Learned estimates of DFT results for known or invented materials (not simulated directly):

## a-B0.79Al0.21O1.5
ML-r²SCAN+rVV10 results
remark: a learned potential made the glass
formation energy: -2.66 eV/atom

## Cu2HgSiTe4(103) with an Al(111) overlayer
ML-r²SCAN+rVV10 results
remark: this method failed a lab check
work of separation: 0.90 J/m²

## BaSrSi [Pnma, #62], for T = 300 K
ML-r2SCAN results
isotopically pure lattice thermal conductivity: 1.35 W/(m K)

## Sr2Sn [Fm-3m, #225], temperature: 300
ML-r2SCAN results
mean lattice thermal conductivity with one isotope of each element at 300 K by the Boltzmann equation in r2SCAN: 3.5 W/(m K)

## a-Ti0.72Hf0.15Lu0.13O1.935
ML-r²SCAN+rVV10 results
remark: a learned potential made the glass
density: 5.61 g/cm³

## Cs2LiPSe4 [Fddd, #70]
ML-r2SCAN results
electronic permittivity by r2SCAN: 3.76

## Mo2NiPd6 [Fmmm], (131) surface
ML-r2SCAN results
surface energy: 1.88 J/m²

## LaGaO3 [Pnma, #62], neutral V_La defect, La-rich regime
ML-r2SCAN results
defect formation energy: 13.53 eV

## Al88C7Fe5 metallic glass
ML-r2SCAN results
remark: a learned potential made the glass
density: 3.36 g/cm³

## a-Ge11Se50Si28Te11
ML-r²SCAN+rVV10 results
remark: a learned potential made the glass
formation energy: -0.26 eV/atom

## FrCuZrSe3 [Cmcm, #63]
ML-r²SCAN+rVV10 results
remark: without LO-TO splitting
top optical phonon: 232 cm⁻¹

## P-421c Pd4S(001) on Pnnm CaBr2(100)
ML-r²SCAN+rVV10 results
remark: this method failed a lab check
work of separation: 0.88 J/m²

## BaAuSn2 [C2/c, #15], neutral V_Sn defect, Sn-rich regime
ML-r2SCAN results
defect formation energy: 0.96 eV

## Ir3In2P2 [C2/m, #12]
ML-r2SCAN results
energy of formation: -0.38 eV per atom

## Ba3SnO5 (112) surface [I4/mcm, #140], from the bulk band edges
ML-r2SCAN results
ionization potential: 2.48 eV

## Al3Ta/ZrO2 interface
ML-r2SCAN results
remark: a learned potential made the glass; this method failed a lab check
effective work function: 3.67 eV